Estimates from a network trained on simulations for possibly hypothetical materials (not calculations).

Crystal & Theory & Remark & Static k value \\
\hline
amorphous Nb60Y40 oxynitride with 46% N & ML-DFT-r2SCAN & a learned potential made the glass & 26.6 \\
amorphous Ni60Nb27Lu13 oxide & ML-DFT-r2SCAN & a learned potential made the glass & 16.6 \\
amorphous Ti41Nb30Si29 oxide & ML-DFT-r2SCAN & a learned potential made the glass & 15.2 \\
a-H$_{15}$N$_{10}$P$_{69}$Ti$_6$ (2.258 g/cm3) & ML-DFT-r2SCAN & a learned potential made the glass & 15.7 \\
a-Al$_2$O$_3$-WO$_3$-SiO$_2$ (32.8 mol% WO$_3$ and 17.9 mol% SiO$_2$, balance Al$_2$O$_3$) & ML-DFT-r2SCAN & a learned potential made the glass & 8.0 \\
amorphous Hf61La39 oxide & ML-DFT-r2SCAN & a learned potential made the glass & 21.6 \\
a-Ge$_{0.2}$As$_{0.1}$Se$_{0.6}$S$_{0.1}$ & ML-DFT-r2SCAN & a learned potential made the glass & 8.0 \\
amorphous Ge17P14Te21Sn48 & ML-DFT-r2SCAN & a learned potential made the glass & 35.0 \\
amorphous In41Se59 & ML-DFT-r2SCAN & a learned potential made the glass & 18.1 \\
a-Zr$_{0.77}$Ta$_{0.23}$O$_{2.115}$ & ML-DFT-r2SCAN & a learned potential made the glass & 23.1 \\
a-Hf$_{0.46}$Al$_{0.32}$Si$_{0.22}$O$_x$N$_y$ (N/(N+O) = 0.05) & ML-DFT-r2SCAN & a learned potential made the glass & 12.0 \\
a-TiO$_2$-Al$_2$O$_3$-SrO-ZrO$_2$ (18.9 mol% SrO, 11.1 mol% Al$_2$O$_3$ and 6.7 mol% ZrO$_2$, balance TiO$_2$) & ML-DFT-r2SCAN & a learned potential made the glass & 19.6 \\
a-As$_{36}$Ge$_{19}$S$_{16}$Te$_{29}$ & ML-DFT-r2SCAN & a learned potential made the glass & 16.4 \\
amorphous Ti29Se48Te23 & ML-DFT-r2SCAN & a learned potential made the glass & 24.9 \\
a-As$_{51}$B$_5$Ge$_{14}$Se$_{30}$ & ML-DFT-r2SCAN & a learned potential made the glass & 13.0 \\
amorphous Ca42Al24Ta23Si11 oxynitride with 15% N & ML-DFT-r2SCAN & a learned potential made the glass & 12.7 \\